Rb5AgP2 (P63/mmc) / ML-r2SCAN+rVV10 / mean κ_lat at 300 K with no phonon–isotope scattering (r2SCAN phonon BTE) 0.7 W/mK